formula & symmetry & case & functional & remark & result \\
\hline
K$_6$Na$_3$GaSb$_4$ & P6$_3$/mmc & $\mathrm{Pd_{Na}}$ center, at the defect's most favorable μ limit & ML-r2SCAN+rVV10 with HSE06 band edges & further charges may be stable & E$_{form}$ (E$_F$ at midgap) 1.15 eV \\
LiCuHgSnTe$_4$ & Cmmm & $\mathrm{V_{Hg}}$ center, at the defect's most favorable μ limit & ML-r2SCAN+rVV10 with HSE06 band edges & further charges may be stable & E$_{form}$ (E$_F$ at midgap) 1.07 eV \\
Mg3GaAlSe6 & R3 & Mg vacancy, in the growth that favours it most & ML-r2SCAN with HSE06 band edges & further charges may be stable & E$_{form}$ (E$_F$ at midgap) 1.30 eV \\
Hg$_3$CdSe$_4$ & Pmn2$_1$ & $\mathrm{Ni_{i}}$ center & an ML model of the study of a defect (r2SCAN, against HSE06's band edges) & further charges may be stable & defect formation energy at mid-gap under the most favorable growth conditions 0.49 eV \\
Mg$_3$HgTe$_4$ & P$\bar{4}$3m & $\mathrm{Li_{Mg}}$ center, at the defect's most favorable μ limit & ML-r2SCAN+rVV10 with HSE06 band edges & further charges may be stable & E$_{form}$ (E$_F$ at midgap) 0.39 eV \\
B$_2$O$_3$ (diboron trioxide) & Cmc2$_1$ & $\mathrm{H_{i}}$ center, at the defect's most favorable μ limit & ML-r2SCAN with HSE06 band edges & further charges may be stable & E$_{form}$ (E$_F$ at midgap) 2.67 eV \\
kesterite-type copper manganese tin sulfide & - & $\mathrm{N_{S}}$ center, at the defect's most favorable μ limit & ML-r2SCAN with HSE06 band edges & further charges may be stable & E$_{form}$ (E$_F$ at midgap) 2.69 eV \\
CuGaSeS & I2$_1$2$_1$2$_1$ & $\mathrm{Mg_{Cu}}$ center, at the defect's most favorable μ limit & ML-r2SCAN+rVV10 with HSE06 band edges & further charges may be stable & E$_{form}$ (E$_F$ at midgap) 0.59 eV \\
Sr6ZrO8 & Fm-3m & Sm on Sr's site & an ML model of the study of a defect (r2SCAN, against HSE06's band edges, with one trapped carrier's self-interaction removed) & further charges may be stable & defect formation energy at mid-gap under the most favorable growth conditions -1.42 eV \\
LiTaSe$_2$ & P6$_3$/mmc & $\mathrm{H_{i}}$ center & an ML model of the study of a defect (r2SCAN+rVV10, against HSE06's band edges) & further charges may be stable & defect formation energy at mid-gap under the most favorable growth conditions 1.54 eV \\
AlWO5 & Pmm2 & Al vacancy, in the growth that favours it most & ML-r2SCAN with HSE06 band edges & further charges may be stable & E$_{form}$ (E$_F$ at midgap) 3.38 eV \\
Np$_2$Mo$_2$O$_{11}$ & P$\bar{1}$ & $\mathrm{V_{O}}$ center, at the defect's most favorable μ limit & ML-r2SCAN+rVV10 with HSE06 band edges & further charges may be stable & E$_{form}$ (E$_F$ at midgap) 0.50 eV \\